Estimates, from a fitted model

Columns: ML-estimated enthalpy of formation [eV/atom]; ML-estimated Debye temperature [K]; ML-estimated bulk modulus B [GPa]; ML-estimated average atomic volume [Å³]
VI$_5$ is -0.35, 102, 10.1, 38.3
F-43m Cu8GeTe6 is -0.15, 212, 58, 21.8
P2$_1$/c IF is -0.85, 138, 11.5, 25.2
Ba$_5$Pt$_2$O$_9$ is -2.26, 287, 94, 16.71
Mg3Co is -0.01, 400, 59, 18.45
Pbca TlCoO$_2$ is -1.01, 245, 92, 13.95
P6$_3$/mmc TiFe$_3$ is -0.18, 462, 164, 12.43
Sm$_4$Tm$_2$Ti$_4$O$_{17}$ is -3.66, 476, 174, 12.34
Na5Cl2N is -1.08, 325, 27.2, 21.2
YBe2Cl7 is -2.05, 214, 15.7, 25.5
WBr2O2 (No. 26) is -1.44, 187, 28.4, 22.7
SnF5 is -2.29, 289, 21.5, 13.71
KSn$_2$As$_5$ is -0.21, 197, 30.8, 26.9
MnSnPt$_2$ is -0.58, 203, 165, 16.36
LuZn3 is -0.37, 293, 83, 17.79
AsZn$_{13}$ is -0.07, 297, 73, 15.68
DySCl is -2.47, 227, 42.4, 25.5
Dy2Al is -0.37, 229, 58, 25.8
Gd$_6$Mo is -0.03, 178, 40.0, 30.6
K5Si3 is -0.12, 231, 17.3, 34.2
Cm Rb$_2$Hg$_3$I$_8$ is -0.74, 90.8, 11.3, 43.4
Cd$_{16}$Ti is 0.00, 188, 55, 21.5
In$_2$FeO$_4$ is -1.79, 408, 164, 12.61
Y$_3$Al$_2$Co$_3$P$_9$O$_{21}$ is -2.65, 471, 71, 13.42